ML-r2SCAN+rVV10 shifted to the HSE06 gap predicts that RbHgCoCl₆ (P312) has a long-wavelength birefringence of 0.063. ML-r2SCAN+rVV10 shifted to the HSE06 gap gives RbCs₂InCl₆ (R3̄) a long-wavelength birefringence of 0.0038. ML-r2SCAN shifted to the HSE06 gap predicts that Ag₂As₂O₇ (C2/m) has a long-wavelength birefringence of 0.72. ML-r2SCAN shifted to the HSE06 gap gives Hf₃TcPS₃O₈ (R3) a long-wavelength birefringence of 0.091. ML-r2SCAN+rVV10 shifted to the HSE06 gap gives LiKCa₂Sb₂ (P2₁/c) a long-wavelength birefringence of 0.036. ML-r2SCAN shifted to the HSE06 gap predicts that La3MnSiS7 (P1) has a long-wavelength birefringence of 0.066. ML-r2SCAN shifted to the HSE06 gap predicts that Li₃Be₂NpS₆ (P2₁) has a long-wavelength birefringence of 0.151. ML-r2SCAN shifted to the HSE06 gap gives Na₂TeO₄ (Fddd) a long-wavelength birefringence of 0.039.